Surrogate-model predictions

Within ML-estimated r2SCAN+rVV10, C2/m BaBiO3(111) on Fm-3m SnTe(110) is found to have a work of separation of 1.14 J/m².